Machine-learning estimates, not calculations

With ML-predicted r²SCAN+rVV10, we obtain for Ru(10-11) on a ZrB2(10-11) substrate a work of interfacial separation of 4.57 J m-2.
Calculations on Mg(0001) on a LaZn5(10-10) substrate with ML-predicted r²SCAN+rVV10 yield a work of interfacial separation of 1.8 J m-2.
Calculations on VB(010) on a CrN(100) substrate with ML-predicted r²SCAN+rVV10 (remark: this method failed a lab check: work of separation) yield a work of interfacial separation of 4.62 J m-2.
Calculations on AgBr(100) on a monoclinic Al2O3(100) substrate with ML-predicted r²SCAN+rVV10 yield a work of interfacial separation of 0.43 J m-2.